Properties predicted by machine learning for real and hypothetical materials (not calculations):

With an ML model of a dielectric-dependent hybrid with spin–orbit coupling, we obtain for the La₀.₅Y₀.₅Al₀.₅Sc₀.₅O₃/BaₓSr₁₋ₓTiO₃ (x = 0.5) heterojunction (substrate: GdScO₃(001)) (remark: this method failed a lab check) a valence band offset ΔEv (positive if lower in Ba₀.₅Sr₀.₅TiO₃) of -0.36 eV.
With an ML model of a dielectric-dependent hybrid with spin–orbit coupling, we obtain for the KTaO₃/SrZrO₃ heterojunction (substrate: BaSnO₃(001)) (remark: this method failed a lab check) a valence band offset ΔEv (positive if lower in SrZrO₃) of 0.52 eV.
With an ML model of a dielectric-dependent hybrid with spin–orbit coupling, we obtain for the β-(AlₓIn₁₋ₓ)₂O₃ (x = 0.75)/β-AlGaO₃ heterojunction (substrate: β-Al₀.₅In₀.₂₅Ga₁.₂₅O₃(001)) (remark: this method failed a lab check) a valence band offset ΔEv (positive if lower in β-AlGaO₃) of -0.16 eV.
Calculations on the Ba₀.₅Sr₀.₅Zr₀.₂₅Sn₀.₇₅O₃/BaSnO₃ heterojunction (substrate: KTa₀.₂₅Nb₀.₇₅O₃(001)) with an ML model of a dielectric-dependent hybrid with spin–orbit coupling (remark: this method failed a lab check) yield a valence band offset ΔEv (positive if lower in BaSnO₃) of -0.02 eV.
With an ML model of a dielectric-dependent hybrid with spin–orbit coupling, we obtain for the PbSnₓTi₁₋ₓO₃ (x = 0.5)/NaSbO₃ heterojunction (substrate: SrSnO₃(001)) (remark: this method failed a lab check) a valence band offset ΔEv (positive if lower in NaSbO₃) of 1.31 eV.
Calculations on the LaAlₓSc₁₋ₓO₃ (x = 0.5)/Ba₀.₅Pb₀.₅Zr₀.₅Ge₀.₅O₃ heterojunction (substrate: Ba₀.₅Pb₀.₅TiO₃(001)) with an ML model of a dielectric-dependent hybrid with spin–orbit coupling (remark: this method failed a lab check) yield a valence band offset ΔEv (positive if lower in Ba₀.₅Pb₀.₅Zr₀.₅Ge₀.₅O₃) of -0.50 eV.
With an ML model of a dielectric-dependent hybrid with spin–orbit coupling, we obtain for the β-Al₀.₂₅In₀.₅Ga₁.₂₅O₃/β-(AlₓGa₁₋ₓ)₂O₃ (x = 0.375) heterojunction (substrate: β-Al₀.₅Ga₁.₅O₃(001)) (remark: this method failed a lab check) a valence band offset ΔEv (positive if lower in β-Al₀.₇₅Ga₁.₂₅O₃) of 0.31 eV.
With an ML model of a dielectric-dependent hybrid with spin–orbit coupling, we obtain for the KₓAg₁₋ₓNbO₃ (x = 0.5)/KTaO₃ heterojunction (substrate: SrHfO₃(001)) (remark: this method failed a lab check) a valence band offset ΔEv (positive if lower in KTaO₃) of 0.35 eV.